Approximate values: calculated results with some random noise added.

The predicted Ec(In0.1875Al0.8125As0.3125Sb0.6875) - Ec(AlSb) for the interface of AlSb with In0.1875Al0.8125As0.3125Sb0.6875, pseudomorphic on InAs(110), using approximate HSE06 with spin–orbit coupling, is -0.17 eV.
The approximate hybrid DFT (HSE06) trap level Et − Ev (−/0) for a nitrogen–boron divacancy in h-BN (P63/mmc) is about 1.71 eV.
The approximate DFT (r2SCAN) number for the most negative segregation energy of calcium in molybdenum at 550 K is about -1.90 eV.
For C on N's site next to interstitial H in BN (F-43m), we find the approximate hybrid DFT (HSE06) pair binding energy (energy cost of separating the pair) for neutral pair from neutral constituents to be about 5.1 eV.
Result for a vertical W0.25Mo0.75S2/HfSe2 heterostructure of monolayers, approximate r2SCAN+rVV10 with HSE06 band edges level, Ec(Mo0.75W0.25S2) - Ec(HfSe2): about 0.43 eV.
We consider a substitutional Y impurity at the Hf site adjacent to a substitutional N impurity at the O site in monoclinic HfO2, for which the approximate hybrid DFT (HSE06) trap level Et − Ev (3+/4+) is about 0.7 eV.
In the approximate hybrid DFT (HSE06) description of Ga- or In-site Cd at the In0.5Ga0.5As-on-InP(001) interface (1.43 x 10^14 cm^-2), the segregation energy E_seg from the In0.5Ga0.5As interior is about 0.1 eV.
The trap level Et − Ev (+/2+) for a substitutional Ti impurity at the Hf site adjacent to a substitutional Sc impurity at the Hf site in baddeleyite-type HfO2 (remark: the host may rearrange around Sc_Hf–Ti_Hf(+1)), according to approximate hybrid DFT (HSE06), is about 0.83 eV.
With approximate DFT (r2SCAN), the segregation energy E_seg from the In0.5Al0.5As interior for As- or P-site Te at the In0.5Al0.5As-on-InP(001) interface (0.72 x 10^14 cm^-2) is about -0.2 eV.
The approximate r2SCAN+rVV10 with HSE06 band edges number for the Ev(WSSe) - Ev(MoSeTe) of MoSeTe on WSSe (remark: this method failed a lab check: barrier for holes) is about -0.23 eV.
The entry for Al- or Ga-site Mg at the Al0.25Ga0.75N-on-GaN(0001) interface (2.85 x 10^14 cm^-2) records the approximate hybrid DFT (HSE06) relative energy (substituting for Ga in atomic layer 3 of GaN, vs. main interface site) as -0.03 eV.
The pair binding energy (energy cost of separating the pair) for C(B)^{-} + Va(N)^{-} -> (C(B)–Va(N))^{2-} obtained with approximate PBE0 for C on B's site next to a vacancy of N in BN (F-43m) (remark: C_B–v_N(-2) can rearrange into a lower defect; the host may rearrange around C_B–v_N(-2); C_B–v_N can rearrange into a lower defect; v_N can rearrange into a lower defect) is 3.67 eV.
